1. SnHg2RuO6 (R-3c): ML-r2SCAN elastic stiffness C12 138 GPa
2. Sc4GaN2As (P-6m2): ML-r2SCAN elastic stiffness C12 75 GPa
3. La8Ge24B7C (P-4): ML-r2SCAN elastic stiffness C12 49 GPa
4. CuGeMoPt3 (Pmn21): ML-r2SCAN elastic stiffness C12 167 GPa
5. K2CeI4Br2 (C2/m): ML-r2SCAN+rVV10 elastic stiffness C12 7 GPa
6. Ac2ZrTi7Cd2Hg6O27 (P1): ML-r2SCAN elastic stiffness C12 108 GPa
7. Co2SnSb (Pmc21): ML-r2SCAN elastic stiffness C12 80 GPa
8. Ra3Li2Fe2O5S2 (Cc): ML-r2SCAN elastic stiffness C12 46 GPa
9. Cd2Cr3AsS8 (R-3m): ML-r2SCAN elastic stiffness C12 60 GPa
10. Ca6Al8Co6Ag3Au (P-4m2): ML-r2SCAN elastic stiffness C12 34 GPa
11. Y2In2CuSe (P-62m): ML-r2SCAN elastic stiffness C12 51 GPa
12. ZnZrF6 (R-3): ML-r2SCAN elastic stiffness C12 -6 GPa
13. LaCo2Ga9 (P6/mmm): ML-r2SCAN elastic stiffness C12 81 GPa
14. V3MnRh4 (Cmmm): ML-r2SCAN elastic stiffness C12 161 GPa
15. ScZr2Rh4Te4 (Immm): ML-r2SCAN elastic stiffness C12 78 GPa
16. CaZr2RuIn2 (P4/mmm): ML-r2SCAN elastic stiffness C12 65 GPa
17. Lu2Zr2O7 (Fd-3m): ML-r2SCAN elastic stiffness C12 119 GPa
18. Cd2NiAl (P4mm): ML-r2SCAN elastic stiffness C12 62 GPa
19. Ba2BiTePdAu3 (P-3m1): ML-r2SCAN elastic stiffness C12 52 GPa
20. Zr3SnSb2 (I4/mmm): ML-r2SCAN elastic stiffness C12 69 GPa
21. Pd2PtAs4 (R-3m): ML-r2SCAN+rVV10 elastic stiffness C12 103 GPa
22. BaMg3C2 (C2/m): ML-r2SCAN elastic stiffness C12 25 GPa
23. Hf3ZrAgRh (P-3m1): ML-r2SCAN elastic stiffness C12 100 GPa
24. CuCoSiO4 (Imma): ML-r2SCAN elastic stiffness C12 121 GPa